A fitted model's guesses for known or invented materials (not first-principles results).

Calculations on C1 Fe1 Zr1(101̄0) surface in P6̄2m, #189 with ML-r2SCAN yield a work function of 3.42 eV.
Calculations on Ir12 Y2 Zn7 in P3̄, #147 with ML-r2SCAN yield a heat of formation of -0.35 eV atom⁻¹.
Calculations on Rb2AmScTe4 in P2/m with ML-r2SCAN+rVV10 yield a hole effective mass mp* of 0.82 mₑ.
With ML-r2SCAN+rVV10, we obtain for tetragonal TaAs (001) grown on cubic Si (111) (remark: this method failed a lab check) a work of interfacial separation of 3.86 J m⁻².
With ML-r2SCAN with HSE06 band edges, we obtain for Dy(Mg) in Ge2 Mg1 O5 in P1̄, #2 (at the chemical potential limit most favorable to the defect) (remark: further charges may be stable) a defect formation energy at mid-gap of -0.17 eV.
Calculations on Ni (111)/ML TiS₃ with ML-r2SCAN+rVV10 yield an unrelaxed work of separation W_sep of 2.31 J m⁻².
With ML-r2SCAN, we obtain for Zr2Au4Al3 in Cmce a predicted band gap of 0.00 eV.
With ML-r2SCAN, we obtain for As1 Cs1 O5 Pb1 in P3₁, #144 (temperature: 300 K) a lattice contribution to thermal conductivity in the isotopically pure limit of 0.89 W/(m·K).
Calculations on Mg1 Mn2 Na3 O6 in P1, #1 with ML-HSE06 yield a predicted band gap of 2.79 eV.
With ML-r2SCAN with HSE06 band edges, we obtain for Acᵢ in Ac2 Hf1 O5 in Pnma, #62 (at the chemical potential limit most favorable to the defect) (remark: further charges may be stable) a defect formation energy at mid-gap of -0.68 eV.
Calculations on K2SnO3 in C2/c with ML-HSE06 yield a heat of formation of -1.62 eV atom⁻¹.
With ML-r2SCAN, we obtain for non-crystalline Si₂₇.₄Y₆.₉Ti₁.₈O₅₄.₃N₉.₆ (remark: a learned potential made the glass) a formation energy E_f of -2.77 eV atom⁻¹.